Surrogate-model predictions:

When LaScO3/BaSn0.5Zr0.5O3 on BaSnO3(001) is calculated with an ML model of a dielectric-dependent hybrid + spin-orbit coupling (remark: this method failed a lab check), the Ev(LaScO3) - Ev(BaZr0.5Sn0.5O3) is 0.48 eV.